# Approximate values from a learned model (not first-principles results)

With ML-HSE06 + SOC, we obtain for Si0.8125Ge0.1875/Si0.875Ge0.125 on GaAs(110) (remark: this method failed a lab check) a conduction band lineup (Si0.875Ge0.125 measured from Si0.8125Ge0.1875) of -0.03 eV.
With ML-HSE06 + SOC, we obtain for the CdxZn1−xO (x = 0.3125)/AlN heterojunction, strained to ZnO (0001) (remark: this method failed a lab check) a conduction band lineup (AlN measured from Cd0.3125Zn0.6875O) of 1.72 eV.
Calculations on the InAs0.5625P0.3125Sb0.125/In0.4375Al0.5625As0.75Sb0.25 heterojunction, strained to GaSb (001) with ML-HSE06 + SOC (remark: this method failed a lab check) yield a conduction band lineup (In0.4375Al0.5625As0.75Sb0.25 measured from InAs0.5625P0.3125Sb0.125) of 0.61 eV.
Calculations on the InSb/AlP heterojunction, strained to InAs0.8125Sb0.1875 (001) with ML-HSE06 + SOC (remark: this method failed a lab check) yield a conduction band lineup (AlP measured from InSb) of -0.35 eV.
Calculations on the Al0.5Ga0.5As0.4375P0.5625/Zn0.3125Mg0.6875S0.8125Te0.1875 heterojunction, strained to Si0.15625Ge0.84375 (001) with ML-HSE06 + SOC (remark: this method failed a lab check) yield a conduction band lineup (Zn0.3125Mg0.6875S0.8125Te0.1875 measured from Al0.5Ga0.5As0.4375P0.5625) of 0.17 eV.
Calculations on the Ge/In0.0625Ga0.9375As0.6875P0.3125 heterojunction, strained to Si0.5Ge0.5 (110) with ML-HSE06 + SOC (remark: this method failed a lab check) yield a conduction band lineup (In0.0625Ga0.9375As0.6875P0.3125 measured from Ge) of 0.16 eV.
With ML-HSE06 + SOC, we obtain for Si0.65625Ge0.34375/Si0.1875Ge0.6875Sn0.125 on Si(001) (remark: this method failed a lab check) a conduction band lineup (Si0.1875Ge0.6875Sn0.125 measured from Si0.65625Ge0.34375) of 0.07 eV.
Calculations on the Hg0.625Zn0.375Se0.125Te0.875/Hg0.625Mg0.375S0.375Se0.625 heterojunction, strained to Zn0.4375Cd0.5625Te (001) with ML-HSE06 + SOC (remark: this method failed a lab check) yield a conduction band lineup (Hg0.625Mg0.375S0.375Se0.625 measured from Hg0.625Zn0.375Se0.125Te0.875) of -0.20 eV.
Calculations on the InP/ZnS heterojunction, strained to GaAs (001) with ML-HSE06 + SOC (remark: this method failed a lab check) yield a conduction band lineup (ZnS measured from InP) of 0.42 eV.
Calculations on InAs/In0.6875Ga0.3125As on AlAs0.375Sb0.625(001) with ML-HSE06 + SOC (remark: this method failed a lab check) yield a conduction band lineup (In0.6875Ga0.3125As measured from InAs) of 0.04 eV.
Calculations on ZnO/In0.125Al0.125Ga0.75N on ZnO(10−10) with ML-HSE06 + SOC (remark: this method failed a lab check) yield a conduction band lineup (In0.125Al0.125Ga0.75N measured from ZnO) of 0.12 eV.
With ML-HSE06 + SOC, we obtain for the Sn/Ge1−xSnx (x = 0.09375) heterojunction, strained to Si0.25Ge0.75 (110) (remark: this method failed a lab check) a conduction band lineup (Ge0.90625Sn0.09375 measured from Sn) of 0.07 eV.